Estimates for ideal, clean interfaces

With surrogate r2SCAN+rVV10, we obtain for a film of LaRu2(110) (Fd-3m) on Mg(0001) (P6_3/mmc) a W_sep of 2.38 J m-2.
With surrogate r2SCAN+rVV10, we obtain for a film of CuPd(110) on ε-TaN-type TaN(11−20) (remark: this method has passed no lab check, and failed one on pairs that react) a W_sep of 2.2 J m-2.
Calculations on a film of Ti3Al(10-10) (P6_3/mmc) on LaPd3(100) (Pm-3m) with surrogate r2SCAN+rVV10 yield a W_sep of 4.34 J m-2.
With surrogate r2SCAN+rVV10, we obtain for I-42d MgGeP2(001) on F-43m CdS(110) a W_sep of 1.08 J m-2.
Calculations on a film of PtSn(10-11) (P6_3/mmc) on YSe(100) (Fm-3m) with surrogate r2SCAN+rVV10 yield a W_sep of 2.1 J m-2.
With surrogate r2SCAN+rVV10, we obtain for a film of WB2(0001) (P6_3/mmc) on Co(100) (Fm-3m) a W_sep of 5.95 J m-2.
With surrogate r2SCAN+rVV10, we obtain for a film of Si(110) (Fd-3m) on CaI2(0001) (P-3m1) a W_sep of 0.2 J m-2.
With surrogate r2SCAN+rVV10, we obtain for a film of ZnS(100) (F-43m) on PbI2(0001) (P6_3mc) [4H polytype] a W_sep of 0.25 J m-2.
Calculations on Ag(001) on KMgF3(110) (cubic perovskite structure) with surrogate r2SCAN+rVV10 (remark: this method failed a lab check: a work of adhesion's change between two substrates) yield a W_sep of 0.46 J m-2.
Calculations on Pnma ZrGe(010) on P6/mmm SrPd5(10-10) with surrogate r2SCAN+rVV10 yield a W_sep of 3.85 J m-2.
Calculations on a film of BaSnO3(100) (Pm-3m) on LaP(100) (Fm-3m) with surrogate r2SCAN+rVV10 yield a W_sep of 2.76 J m-2.
Calculations on a film of Ba2HfS4(110) (I4/mmm) on Ga2Te5(100) (I4/m) with surrogate r2SCAN+rVV10 yield a W_sep of 0.34 J m-2.
Calculations on a film of RbAu(110) (Pm-3m) on ZnCr2O4(100) (Fd-3m) with surrogate r2SCAN+rVV10 yield a W_sep of 1.39 J m-2.
Calculations on a film of InF3(0001) (R-3c) on InSe(0001) (R3m) with surrogate r2SCAN+rVV10 yield a W_sep of 0.27 J m-2.
With surrogate r2SCAN+rVV10, we obtain for a film of Ru5Si3(100) (Pbam) on FeSi2(010) (Cmce) (remark: this method failed a lab check: work of separation) a W_sep of 4.18 J m-2.
With surrogate r2SCAN+rVV10, we obtain for a film of Ti2AlN(0001) (P6_3/mmc) on HfPdSn(110) (F-43m) (remark: this method failed a lab check: work of separation) a W_sep of 4.09 J m-2.